Learned estimates of DFT results (not first-principles results)

Cu2ZnSiS4 (copper zinc silicon sulfide) (Pmn2_1, orthorhombic), (Cu_Zn + Zn_Cu) defect complex, charge: 0; ML-r2SCAN; formation energy of a close antisite pair 0.24 eV